Formula & Symmetry & Functional & Real part of the complex refractive index at 589 nm \\
\hline
Na4BeTeO6 & C2 & ML-r2SCAN shifted to the HSE06 gap & 1.70 \\